{"compound": "rhombohedral Co2Si3Te3", "space_group": "R-3, no. 148", "system": "(10-11) surface", "method": "ML-r2SCAN+rVV10", "surface energy [J/m²]": 0.99}